Estimated by a model fitted to DFT

crystal	method	remark	work of separation [J m-2]
Re(0001) (P6_3/mmc) on Pr2O2S(01-11) (P-3m1)	ML-estimated r2SCAN+rVV10	this method failed a lab check: work of separation	1.49
FeNi(101) (P4/mmm) on GaN(110) (F-43m)	ML-estimated r2SCAN+rVV10	this method failed a lab check: work of separation	2.81
AgAlSe2(101) (I-42d) on Cu2HgSiTe4(001) (I-42m)	ML-estimated r2SCAN+rVV10	-	0.45
Fdd2 Y3Ge5(001) on Fm-3m La(110)	ML-estimated r2SCAN+rVV10	-	2.45
YSi2(001) (I4_1/amd) on MoSi2(110) (I4/mmm)	ML-estimated r2SCAN+rVV10	-	2.48
NdCd(110) (Pm-3m) on Zr3AlN(010) (Cmcm)	ML-estimated r2SCAN+rVV10	-	2.65
interface between Cd(0001) and anti-rutile-type Ti2N(101)	ML-estimated r2SCAN+rVV10	this method has passed no lab check, and failed one on pairs that react	2.1
CdTe(100) (F-43m) on KTaO3(100) (Pm-3m)	ML-estimated r2SCAN+rVV10	-	0.36
HfO2(011) (Pbca) on AlPO4(10-10) (P3_121)	ML-estimated r2SCAN+rVV10	-	1.61
TaRu(101) (P4/mmm) on BaAg5(10-10) (P6/mmm)	ML-estimated r2SCAN+rVV10	-	2.67
Pb(110) (Fm-3m) on Os(0001) (P6_3/mmc)	ML-estimated r2SCAN+rVV10	-	2.5
interface between Mg(0001) and N-terminated TaN(10−12) (tungsten carbide type)	ML-estimated r2SCAN+rVV10	this method has passed no lab check, and failed one on pairs that react	2.3